Estimates, from a fitted model

Columns: ML-estimated formation enthalpy [eV atom⁻¹]; ML-estimated CTE [10⁻⁶/K]
ScSe2: -1.54 13.4
SnCl (#138): -0.78 28.7
CrCl: -0.89 20.3
Ag5Bi6NO14: -0.85 15.4
K3Al: 0.06 50.4
Co0.99Ni0.01S0.89: -0.51 11.6
CuSb: -0.03 16.6
RbCeF4 (P-6): -3.98 19.1
Zn1.9Fe0.1SiH2O5: -2.00 5.6
Mo5Te4: -0.23 12.6
Na2Tl2Ag6S7: -0.37 25.1
titanium orthosilicate (#88): -3.14 6.4
Y3Hg11: -0.40 22.5
Cs4Zr5Mg3V2O20: -3.11 9.6
AlCuRh2 (#221): -0.56 11.2
FeSnAg2Se4: -0.31 6.2
CeSeCl: -2.44 15.8
HfAg2: -0.10 12.1
NaBaF3: -3.71 27.8
GdTi2: -0.06 9.1
tribarium dinitride (#206): -0.66 16.4
BaGa: -0.44 19.4
Cs2RbLaSb3Cl15: -1.67 32.4
CaEr4Pt: -0.58 14.2
Rb2WF6: -2.90 24.1
TlRbS (P4/nmm): -0.81 27.2
Ga3Sn: -0.04 19.9
Co0.222Ni0.888Te: -0.26 15.3
Ag2Ir3: 0.23 9.3
NaH2 (I4/mmm): -0.20 50.1
Sn4Se: -0.21 18.0
Os3Sb: 0.22 6.5